Surrogate-model predictions

surrogate hybrid DFT (HSE06) gives a F dopant on a Si site complexed with a Ge dopant on a Si site in 4H-silicon carbide an association energy (isolated defects minus complex) for neutral defects of 0.31 eV.